Machine-learning estimates, not calculations

ML-estimated HSE06 predicts that the beryllium-iodine pair (Be_Zr–I_O) in ordered Hf0.5Zr0.5O2 (Pc, #7) (an ordered alloy) has an association energy (> 0 is attractive) for (Be_Zr–I_O)^3- formed from Be_Zr^2- + I_O^1- of 1.37 eV.
ML-HSE06 gives the scandium-potassium pair (Sc_Al–K_i) in wurtzite AlN (remark: shallow levels aren't counted) a (1+/1-) level relative to the valence band maximum of 5.24 eV.
ML-HSE06 predicts that Ag on Si's site next to interstitial F in diamond cubic Si (Fd-3m) has an association energy (> 0 is attractive) for neutral pair from neutral constituents of 1.47 eV.
ML-HSE06 gives the arsenic-tungsten pair (As_S–W_Mo) in molybdenite (MoS2) (P63/mmc, #194) an association energy (> 0 is attractive) for (As_S–W_Mo)^1- formed from As_S^1- + W_Mo^0 of -0.06 eV.